Surrogate-model predictions

Formula  Theory  Remark  Work of separation [J/m²]
Be(0001) in contact with NbSi2(0001)  estimated r2SCAN+rVV10  this method has passed no lab check, and failed one on pairs that react  3.01
F-43m YNiBi(110) on I4mm BaSrTi2O6(100) [perovskite (110)]  estimated r2SCAN+rVV10  -  1.4
Fm-3m Ac(110) on P6222 NbSi2(0001)  estimated r2SCAN+rVV10  -  2.2
Pmmm KAuO2(010) on P63/mmc InGaO3(11-20)  estimated r2SCAN+rVV10  -  0.64
film of rhombohedral KLaO2(10-14) on rhombohedral KSmS2(10-14)  estimated r2SCAN+rVV10  -  0.58
film of tetragonal TaNi2(110) on orthorhombic Ru5Si3(110)  estimated r2SCAN+rVV10  -  4.81
film of triclinic HfZrO4(101) [baddeleyite (-101)] on rhombohedral TlErS2(0001)  estimated r2SCAN+rVV10  -  0.31
film of cubic HoTl(110) on cubic RbCaF3(110)  estimated r2SCAN+rVV10  this method failed a lab check: work of separation  1.04